Machine-learning estimates, not calculations

Calculations on ferroelectric orthorhombic ZrO2 (100) with a SrTe (100) overlayer with surrogate r²SCAN+rVV10 yield an interface separation energy of 0.63 J m-2.
With surrogate r²SCAN+rVV10, we obtain for KF (100) with a LaBi (100) overlayer (remark: this method failed a lab check: work of separation) an interface separation energy of 0.37 J m-2.
Calculations on HgCdTe2 (100) [zincblende (110)] with a Mo3Al2C (100) overlayer with surrogate r²SCAN+rVV10 (remark: this method failed a lab check: work of separation) yield an interface separation energy of 1.81 J m-2.
With surrogate r²SCAN+rVV10, we obtain for RuAl (110) with a ZrH2 (101) overlayer an interface separation energy of 3.43 J m-2.
With surrogate r²SCAN+rVV10, we obtain for Fm-3m Au(111) on P63/mmc NiSb(10-10) an interface separation energy of 1.58 J m-2.
With surrogate r²SCAN+rVV10, we obtain for TiO (001) with a Hf2Te (001) overlayer an interface separation energy of 1.66 J m-2.
Calculations on Sr2NBr (10-14) with a Zn (0001) overlayer with surrogate r²SCAN+rVV10 (remark: this method failed a lab check: work of separation) yield an interface separation energy of 0.99 J m-2.
With surrogate r²SCAN+rVV10, we obtain for TiH2 (101) with a ZrW2 (111) overlayer an interface separation energy of 4.39 J m-2.
With surrogate r²SCAN+rVV10, we obtain for TiW (111) [bcc (111)] with a SrAg5 (0001) overlayer an interface separation energy of 2.8 J m-2.
Calculations on FeAs2 (010) with a RbNdSe2 (10-14) overlayer with surrogate r²SCAN+rVV10 yield an interface separation energy of 0.4 J m-2.
Calculations on VB (010) with a Pd13Te3 (111) overlayer with surrogate r²SCAN+rVV10 yield an interface separation energy of 4.45 J m-2.
With surrogate r²SCAN+rVV10, we obtain for cubic PbTiO3 (110) with a TaAs (103) overlayer (remark: this method failed a lab check: work of separation) an interface separation energy of 0.98 J m-2.
With surrogate r²SCAN+rVV10, we obtain for K3AuO (110) with a Pd7Se2 (10-1) overlayer (remark: this method failed a lab check: work of separation) an interface separation energy of 0.96 J m-2.
With surrogate r²SCAN+rVV10, we obtain for ThTe (110) with a Ti2N (111) overlayer an interface separation energy of 2.41 J m-2.
With surrogate r²SCAN+rVV10, we obtain for Bi2TeO5 (100) with a Na (100) overlayer (remark: this method failed a lab check: work of separation) an interface separation energy of 0.66 J m-2.
Calculations on Pnma NiGe(001) on F-43m AgI(100) with surrogate r²SCAN+rVV10 (remark: this method failed a lab check: work of separation) yield an interface separation energy of 0.65 J m-2.
With surrogate r²SCAN+rVV10, we obtain for BaTe2 (100) with a PtS2 (0001) overlayer an interface separation energy of 0.38 J m-2.
Calculations on PbSe (100) with a BiSe2 (10-1) overlayer with surrogate r²SCAN+rVV10 yield an interface separation energy of 0.51 J m-2.
Calculations on Ca2ZnN2 (110) with an Y2GeO5 (20-1) overlayer with surrogate r²SCAN+rVV10 yield an interface separation energy of 1.25 J m-2.
With surrogate r²SCAN+rVV10, we obtain for LaYO3 (100) with a MgRh2O4 (110) overlayer an interface separation energy of 2.67 J m-2.
With surrogate r²SCAN+rVV10, we obtain for PdCoO2 (0001) with a Zr3Al3C5 (0001) overlayer an interface separation energy of 5.45 J m-2.
Calculations on Pm-3m RuAl(100) on F-43m ScAuSn(110) with surrogate r²SCAN+rVV10 (remark: this method failed a lab check: work of separation) yield an interface separation energy of 4.15 J m-2.
With surrogate r²SCAN+rVV10, we obtain for ZrAl3 (001) with a ThRh3 (100) overlayer an interface separation energy of 6.7 J m-2.
Calculations on Ca3WO6 (10-1) with a ZrRh3 (110) overlayer with surrogate r²SCAN+rVV10 (remark: this method failed a lab check: work of separation) yield an interface separation energy of 2.1 J m-2.
With surrogate r²SCAN+rVV10, we obtain for Pm-3m CuAu3(100) on Pm-3m CsBr(100) (remark: this method failed a lab check: work of separation) an interface separation energy of 0.58 J m-2.
With surrogate r²SCAN+rVV10, we obtain for the Li (110)–brookite-type TiO2 (110) interface (remark: this method failed a lab check: a work of adhesion's change between two substrates) a work of interfacial separation per unit area of 2.56 J m-2.
Calculations on P-3m1 Ta2C(01-11) on F-43m TiPtSn(110) with surrogate r²SCAN+rVV10 (remark: this method failed a lab check: work of separation) yield an interface separation energy of 3.11 J m-2.
Calculations on CuFeO2 (01-12) with a ThGe (100) overlayer with surrogate r²SCAN+rVV10 (remark: this method failed a lab check: work of separation) yield an interface separation energy of 1.48 J m-2.
With surrogate r²SCAN+rVV10, we obtain for Pb2ZrTiO6 (110) [perovskite (100)] with an orthorhombic SrZrO3 (010) overlayer an interface separation energy of 2.93 J m-2.
With surrogate r²SCAN+rVV10, we obtain for cubic ZrO2 (110) with a V (111) overlayer (remark: this method failed a lab check: work of separation) an interface separation energy of 3.01 J m-2.
Calculations on ThIr5 (10-10) with an YPd3 (110) overlayer with surrogate r²SCAN+rVV10 yield an interface separation energy of 3.39 J m-2.
Calculations on I4/mmm Pt2Si(112) on I-42d CdSnP2(110) with surrogate r²SCAN+rVV10 (remark: this method failed a lab check: work of separation) yield an interface separation energy of 1.87 J m-2.